Properties predicted by machine learning for known or invented materials (not simulated directly)

We ran ML-r²SCAN on Ba3Mn2Si3PbO13 [C2/m] and found that its μ_0M_s is 0.001 T. When CaGa6Al2 [Immm] is calculated with ML-r²SCAN, the lowest bare plasma energy over all polarisations is 4.05 eV. When Zn16Ca6C [Im-3m] is calculated with ML-r²SCAN, the reflectance at a wavelength of 550 nm is 65.9 %. When TcCaI6 [C2/m] is calculated with ML-r2SCAN+rVV10 shifted to the HSE06 gap, the long-wavelength refractive index is 2.45. We ran ML-r²SCAN on Re3Zn7Mn14Ge14 [P4/mmm] and found that its spin polarization ratio at the Fermi energy (absolute value) is 1.1 %. When Si20H20BrCl3O4 [Cc] is calculated with ML-r2SCAN+rVV10, the electron DOS effective mass is 3.7 m_e. We ran ML-r²SCAN on O6Ge2Si [Immm] and found that its vibrational Helmholtz free energy at 1000 K is -154 meV/atom. When W2Tl2O7 [P-1] is calculated with ML-r2SCAN+U, the vibrational Helmholtz free energy at 298 K is 12 meV/atom. When CsRbMg2As2 [P-3m1] is calculated with ML-r2SCAN+rVV10 shifted to the HSE06 gap, the ideal solar conversion efficiency of a 0.5 micron thick PV cell without phonon-assisted absorption is 26.9 %. When CsKB2Br8 [P1] is calculated with ML-r2SCAN+rVV10 shifted to the HSE06 gap, the ideal solar conversion efficiency of a 0.5 micron thick PV cell without phonon-assisted absorption is 0.0 %. When PdFeGe [Pnma] is calculated with ML-r²SCAN, the stiffness coefficient c33 is 216 GPa. We ran ML-r²SCAN on SrIr2Co2 [Fddd] and found that its longitudinal sound velocity is 4.20 km/s. We ran ML-r²SCAN on Be4V2Te6Pb2O23 [C2/m] and found that its electron DOS effective mass is 7.9 m_e. When Au6ScCa [P-6m2] is calculated with ML-r²SCAN, the −ε′/ε″ (633 nm) is 0.62. We ran ML-r2SCAN with HSE06 band edges on a Na antisite on the In site in InNaSe2 [I-42d] (in the growth that favours it most) (remark: further charges may be stable) and found that its defect formation energy at the valence band maximum (q = 0) is 2.01 eV. We ran ML-r²SCAN on Zr2N2S [Immm] and found that its hole-polaron mass m_pol is 0.75 m_e. We ran ML-r²SCAN on La2CaGe [P4/mmm] and found that its volume-normalised absorption cross-section of a small spherical particle in water over 400–700 nm is 20.6 μm²/μm³. When Bi3InAs4 [I-42m] is calculated with ML-r2SCAN+rVV10, the cohesive energy E_c is 2.80 eV atom⁻¹. We ran ML-r²SCAN on HfNH [F-43m] and found that its V/N is 10.03 Å^3/atom. We ran ML-r²SCAN on Y4PtSi3 [Pmm2] and found that its root-mean-square Fermi velocity is 3.43 ×10⁵ m/s. We ran ML-r²SCAN on Na2RbSi17 [Fd-3m] and found that its reflectance at a wavelength of 633 nm is 21.2 %. When ordered Ba0.25Sr0.75Fe2Bi2 [P2_1/m] is calculated with ML-r²SCAN, the reflectance at a wavelength of 633 nm is 44.8 %. We ran ML-r²SCAN on Pt7PdCu2Nb2Ti [P-6m2] and found that its interband part of Im ε(ω) at a photon energy of 5 eV is 8.6. We ran ML-r2SCAN+rVV10 on TaBr5 [P21/c] and found that its m*_DOS,h is 7.4 m_e. We ran ML-r²SCAN on OAg4As2 [P-1] and found that its stiffness coefficient c12 is 54 GPa. We ran ML-r²SCAN on Ni10NbZr2P3 [P4/mmm] and found that its electronic density of states at the Fermi level N(E_F) is 0.71 per eV per atom. When Ni2AgLa [P-1] is calculated with ML-r²SCAN, the bandwidth of hyperbolic dispersion is 0.000 eV. When Sr2MoS5 [C2] is calculated with ML-r2SCAN + spin-orbit coupling, the linear spin-splitting coefficient of the conduction band is 0.1059 eV Å. When ZnBe2K2F8 [R-3m] is calculated with ML-r²SCAN, the predicted min. direct gap (incl. SOC) is 6.98 eV. We ran ML-r2SCAN+rVV10 on SmSc2RhO6 [P-421m] (remark: 4f moments left out) and found that its net spin moment is 0.000 μB/atom. We ran ML-r²SCAN on Pt3Mg2Ca3 [P6_3/mcm] and found that its interband part of Im ε(ω) at a photon energy of 2 eV is 12.8. We ran ML-r²SCAN on Al3CuPdGaY3 [Pbcm] and found that its longitudinal sound velocity is 5.45 km/s.